Q: What does ML-r2SCAN meta-GGA give for ScCu₂Au (Pmmn)?
A: The C12 is 87 GPa.

Task: estimate the ML-r2SCAN meta-GGA result for Ti₄W₃Ru (Pmmm).
Answer: C12 167 GPa

Task: estimate the ML-r2SCAN meta-GGA result for Sr₂MgAu₃Ga₄ (P4̄m2).
Answer: C12 36 GPa

Q: What does ML-r2SCAN meta-GGA give for YCoSi₂ (P2₁/m)?
A: The C12 is 87 GPa.

Task: estimate the ML-r2SCAN meta-GGA result for NpZn₄ (Imma).
Answer: C12 49 GPa

Q: What does ML-r2SCAN+rVV10 give for Sr₂InNpN (P4/mmm)?
A: The C12 is 26 GPa.

Task: estimate the ML-r2SCAN meta-GGA result for VCo₂Ga₃ (P4/mmm).
Answer: C12 91 GPa

Q: What does ML-r2SCAN+rVV10 give for CaTe₅ (C2/m)?
A: The C12 is 19 GPa.

Task: estimate the ML-r2SCAN meta-GGA result for Ca₂CuIr₃Ga₄ (P4̄m2).
Answer: C12 87 GPa

Task: estimate the ML-r2SCAN meta-GGA result for Al₂Pd₆Ag (Pc).
Answer: C12 134 GPa

Q: What does ML-r2SCAN meta-GGA give for Sc9Ta3Ga4Ge4 (P-4)?
A: The C12 is 63 GPa.

Q: What does ML-r2SCAN meta-GGA give for Sc₃Cu₅Ni₃Pd₈Pt₂ (P4mm)?
A: The C12 is 127 GPa.